Within ML-r2SCAN+rVV10, NaSiB<sub>3</sub> in R-3m, no. 166 is found to have a rigidity modulus of 85 GPa.

Mg<sub>2</sub>Fr<sub>2</sub>SbAs in P4mm, no. 99 was studied in ML-r2SCAN+rVV10, where its valence-band hole effective mass equals 0.68 m_0.

amorphous Ge38Al37In25 oxide was studied in ML-r2SCAN+rVV10 (remark: a learned potential made the glass), where its Young's modulus (Y) equals 105 GPa.

amorphous Nb<sub>21</sub>B<sub>44</sub>H<sub>35</sub> (density 1.960 g/cm³) was studied in ML-DFT (r2SCAN) (remark: a learned potential made the glass), where its low-frequency dielectric constant equals 14.1.

Within ML-DFT (r2SCAN), the interchange of one Cd atom and one V atom in thortveitite-type cadmium pyrovanadate (charge: 0) is found to have a total energy change on exchanging the positions of two nearby atoms of 3.84 eV.

Within ML-DFT (r2SCAN), amorphous N<sub>21</sub>Te<sub>79</sub> (density 2.488 g/cm³) (remark: a learned potential made the glass) is found to have a low-frequency dielectric constant of 31.5.

CaPd4Ag in Pbam was studied in ML-DFT (r2SCAN), where its ω<sub>p</sub> equals 4.08 eV.

P4/mmm NbIr(110) on P63mc ZnO(10-10) was studied in ML-r2SCAN+rVV10 (remark: this method failed a lab check), where its ideal work of separation equals 2.63 J/m^2.

Within ML-r2SCAN+rVV10, Fm-3m CeO2(110) on P42/mnm SnO2(110) (remark: this method failed a lab check) is found to have an ideal work of separation of 1.29 J/m^2.

Within ML-HSE06 with spin–orbit coupling, the interface of CdSe with AlAs (substrate: MgSe(001)) (remark: this method failed a lab check) is found to have an E<sub>c</sub>(AlAs) - E<sub>c</sub>(CdSe) of 0.85 eV.

the RhZn (100) surface in Cmmm, no. 65 was studied in ML-DFT (r2SCAN), where its specific surface energy equals 1.89 J/m^2.

In0.3125Al0.6875As0.5P0.5/GaAs0.8125P0.1875 on GaAs(001) was studied in ML-HSE06 with spin–orbit coupling (remark: this method failed a lab check), where its E<sub>c</sub>(GaAs<sub>0.8125</sub>P<sub>0.1875</sub>) - E<sub>c</sub>(In<sub>0.3125</sub>Al<sub>0.6875</sub>As<sub>0.5</sub>P<sub>0.5</sub>) equals -0.04 eV.

CoNb3Se8 in Pmm2 was studied in ML-r2SCAN+rVV10, where its ω<sub>p</sub> equals 1.71 eV.

ZnCu<sub>3</sub>Mg<sub>2</sub> in P6<sub>3</sub>/mmc, no. 194 was studied in ML-DFT (r2SCAN), where its formation energy equals -0.17 eV per atom.

Within ML-r2SCAN with hybrid band edges, amorphous Ge<sub>0.8</sub>Hf<sub>0.2</sub>O<sub>0.87</sub>N<sub>0.22</sub> in contact with Ge (remark: a learned potential made the glass; this method failed a lab check) is found to have an E<sub>c</sub>(Ge<sub>0.8</sub>Hf<sub>0.2</sub>O<sub>0.87</sub>N<sub>0.22</sub>) - E<sub>c</sub>(Ge) of 1.48 eV.

Within ML-r2SCAN+U, Mo<sub>2</sub>VInO<sub>8</sub> in P-3m1, no. 164 is found to have an estimated band-gap energy of 1.51 eV.

Within ML-DD-RSH-CAM, substitutional oxygen on the arsenic site in BaAs<sub>2</sub> in Pc, no. 7 (remark: further charges may be stable) is found to have a (0/+) charge transition level above the VBM of 0.29 eV.

the LiNbO<sub>3</sub>(11−20) (lithium niobate type)–Sr(001) interface was studied in ML-r2SCAN+rVV10 (remark: this method failed a lab check), where its ideal work of separation equals 1.45 J/m^2.

amorphous Ge<sub>34</sub>Si<sub>38</sub>Te<sub>28</sub> was studied in ML-r2SCAN+rVV10 (remark: a learned potential made the glass), where its formation energy per atom equals 0.13 eV per atom.

the interface of SrSn<sub>0.25</sub>Ti<sub>0.75</sub>O<sub>3</sub> with KTaO<sub>3</sub> (substrate: SrSnO<sub>3</sub>(001)) was studied in an ML model of a dielectric-dependent hybrid with spin–orbit coupling (remark: this method failed a lab check), where its E<sub>v</sub>(SrSn<sub>0.25</sub>Ti<sub>0.75</sub>O<sub>3</sub>) - E<sub>v</sub>(KTaO<sub>3</sub>) equals 0.12 eV.

Within ML-r2SCAN+rVV10, amorphous (B<sub>2</sub>O<sub>3</sub>)<sub>0.57</sub>(Al<sub>2</sub>O<sub>3</sub>)<sub>0.43</sub> (remark: a learned potential made the glass) is found to have a Young's modulus (Y) of 73 GPa.

amorphous As<sub>10</sub>Sb<sub>4</sub>Te<sub>80</sub>Se<sub>6</sub> was studied in ML-r2SCAN+D3 (remark: a learned potential made the glass), where its formation energy per atom equals 0.10 eV per atom.

Within ML-DFT (r2SCAN), the TlZr<sub>6</sub>Te<sub>2</sub>PC<sub>2</sub> (10-12) surface in P6<sub>3</sub>/mmc, no. 194 is found to have a WF of 3.32 eV.

the Nb<sub>2</sub>RbCsTe<sub>2</sub>O<sub>12</sub> (100) surface in P-1, no. 2 was studied in an ML model of the study of adsorption in HSE06 (starting from r2SCAN's structures), where its H<sub>2</sub>O adsorption energy (HSE06) equals -0.93 eV.